These notes report only estimates from a machine-learned model of what the named methods would give, not calculations or measurements. Some random noise has been added.

The ML-predicted HSE06 hybrid DFT data give the binding energy of the complex (energy released on pairing) for neutral pair from neutral constituents for a B interstitial next to a Pd interstitial in α-SnO (P4/nmm) as about 1.5 eV.
System: the CuPd(110)/rutile-type GeO2(110) interface with O at a dose of 9.3e14 cm^-2 (remark: not checked against measurements); functional: ML-predicted r2SCAN meta-GGA; relaxed work of adhesion: about 0.1 J/m².
Within ML-predicted r2SCAN+rVV10, the relaxed separation work for the K(110)/LaB6(111) interface with Cl at a dose of 6.7e14 cm^-2 (remark: this method has passed no lab check, and failed one on pairs that react) comes to 0.83 J/m².
For a system consisting of the Ru_Ge–Se_Si pair in zinc blende SiGe (ordered mixed crystal), the ML-predicted HSE06 hybrid DFT binding energy (isolated defects minus complex) for neutral pair from neutral constituents is about 1.83 eV.
The relaxed work of separation obtained with ML-predicted r2SCAN+rVV10 for Pt(001)/GaPO4(01-12) with a sheet density of 5.2e14 S atoms per cm² between film and substrate (remark: this method failed a lab check: a work of adhesion's change between two substrates) is 0.36 J/m².
For TiAl(101) on CaF2(111) with 5.9e14 O atoms per square centimetre where the two meet (remark: not checked against measurements), we find the ML-predicted r2SCAN meta-GGA relaxed work of adhesion to be about 0.5 J/m².
ML-predicted HSE06 hybrid DFT puts the binding energy of the complex for neutral defects (energy cost of separating the pair) for Co on Ge's site next to Sb on Si's site in zinc-blende SiGe (F-43m, an ordered alloy) at 1.6 eV.
The predicted neutral-pair binding energy (positive when the pair is more stable than its separate neutral parts) for a single C adatom and Au occupying one Te site on neighbouring sites in monolayer MoTe2, using ML-predicted HSE06 hybrid DFT, is 1.55 eV.
Result for an interstitial F atom placed at the Er-on-SiGe(100) interface (remark: an idealized interface), ML-predicted r2SCAN meta-GGA level, dopant segregation energy: -4.2 eV.
Note on a pair made of Si substituting for S and Sb substituting for S in cubic ZnS: binding energy (positive if they attract) (between neutral defects) with ML-predicted HSE06 hybrid DFT is 1.4 eV.
According to ML-predicted HSE06 hybrid DFT, the pairing energy (energy cost of separating the pair) for neutral defects for the Au_i-Hf_B associate in hexagonal BN equals 3.5 eV.
Evaluating the pair binding energy (energy of the isolated neutral defects minus that of the neutral pair) for the nearest-neighbour configuration of As occupying one W site and an adsorbed Zn atom in monolayer WS2 with ML-predicted HSE06 hybrid DFT gives 3.2 eV.
The predicted separation energy per unit area (after relaxation, impurity kept on the side that minimizes the energy) for the Hf(0001)/baddeleyite-type HfO2(111) boundary decorated with Cl impurities at 8.9e14 cm⁻² (remark: not checked against measurements), using ML-predicted r2SCAN meta-GGA, is 0.0 J/m².
The ML-predicted r2SCAN meta-GGA functional places the interface segregation energy (lowest-energy interface site minus semiconductor bulk site) for Ti2Pd on SiGe(100) with the B_i defect at the interface (remark: an idealized interface) at about -3.1 eV.
Property: dopant segregation energy (positive if the dopant prefers the semiconductor interior to every interface site); system: an extra Pd atom between lattice sites at the interface that Si(100) forms with Nb2Se (remark: an idealized interface); ML-predicted r2SCAN meta-GGA value: -0.76 eV.
For diamond-cubic germanium containing Co at an interstitial site attached to a vacant site bordered by three In in substitutional positions, the attachment energy (one extra neutral interstitial joining a neutral cluster, positive if bound) expected from ML-predicted HSE06 hybrid DFT is about 1.7 eV.
According to ML-predicted HSE06 hybrid DFT, the pair binding energy for neutral pair from neutral constituents (isolated defects minus complex) for a pair made of Au on the Ge site and Se on the O site in α-quartz germanium oxide equals 1.75 eV.
We consider a close tungsten Frenkel pair in tungstenite (WS2) (P63/mmc), for which the ML-predicted HSE06 hybrid DFT complex binding energy (neutral pair from neutral constituents, isolated defects minus complex) is about 7.04 eV.
